To the reader: each result here is what a machine-learned model estimates the named functional would give, not a calculation or measurement. Some random noise has been added.

Our ML-predicted r2SCAN estimate of the interfacial dopant segregation energy for an interstitial Hf atom sitting between the Be film and the Si(110) surface (remark: an idealized interface) is -2.6 eV.
The ML-predicted r2SCAN data give the energy of segregation (dopant at the optimal interface site minus dopant in the semiconductor) for an interstitial Ti atom at the interface that Si(111) forms with Gd5Si3 (relaxed from COD 1533596) (remark: an idealized interface) as about -2.25 eV.
For an interface between Bi and Si(001) containing an interstitial W atom (remark: an idealized interface), ML-predicted r2SCAN gives the best-site segregation energy as -0.52 eV.
In the ML-predicted r2SCAN description of Ni at an interstitial site at the Ge(001) face beneath a layer of Sc5Si3 (remark: an idealized interface), the segregation energy (dopant energy at the best interface site minus that inside the semiconductor) is -2.1 eV.
The predicted interfacial segregation energy (energy at the preferred interface site, taking the semiconductor interior as zero) for Sn occupying one Si site at the interface between Li (bcc) and Si(001) (remark: an idealized interface), using ML-predicted r2SCAN, is -1.7 eV.
For one C atom in place of a host Si atom where TiNi meets SiGe(110) (remark: an idealized interface), the dopant segregation energy (best interface site relative to the semiconductor interior, negative if the interface is preferred) expected from ML-predicted r2SCAN is about -0.89 eV.
ML-predicted r2SCAN bulk-to-interface transfer energy (dopant energy at the best interface site minus that in the semiconductor) for the N_Si substitutional defect at the junction of amorphous TaYO4 and Si(001) (remark: an idealized interface; a learned potential made the glass): -1.53 eV.
In this work, the interface segregation energy (referenced to the dopant inside the semiconductor, negative if the best interface site attracts it) for H at an interstitial site at the interface between ScAs and Ge(001) (remark: an idealized interface) at the ML-predicted r2SCAN level is -1.15 eV.
In this work, the segregation energy (minimum dopant energy over interface sites minus its energy within the semiconductor) for the F_i defect at an interface site in the amorphous ErLaO3/Si(001) stack (remark: an idealized interface; a learned potential made the glass) at the ML-predicted r2SCAN level is about -1.82 eV.
According to ML-predicted r2SCAN, the segregation energy (energy change on moving the dopant from inside the semiconductor to its most stable interface site) for B occupying one Si site at the interface of NbRh3 (relaxed from COD 1539040) on Si(001) (remark: an idealized interface) equals -1.1 eV.
The ML-predicted r2SCAN prediction for the bulk-to-interface segregation energy of Mg substituting for Si at the plane of contact between amorphous Al2Hf2O7 and Si(001) (remark: an idealized interface; a learned potential made the glass) is -1.2 eV.
Result for the S_i defect at the SiGe(001) face beneath a layer of Ta5Si3 (remark: an idealized interface), ML-predicted r2SCAN level, interface segregation energy (lowest-energy interface site minus semiconductor bulk site): -3.1 eV.
Applied to Zn on the Si sublattice at the Si(001) face beneath a layer of amorphous Zr0.7La0.3O1.85 (remark: an idealized interface; a learned potential made the glass), ML-predicted r2SCAN gives the interfacial dopant segregation energy as about -0.25 eV.
We report the ML-predicted r2SCAN interface segregation energy (lowest-energy interface site minus semiconductor bulk site) for interstitial Ni in the interfacial region of SrSi/Ge(001) (remark: an idealized interface) as about -2.1 eV.
